Surrogate-model predictions

According to estimated r2SCAN+rVV10, R-3m PtTe (0001) deposited on P-3m1 MgAl2C2 (0001) (remark: this method failed a lab check: work of separation) has a work of separation (WoS) of 0.82 J/m^2.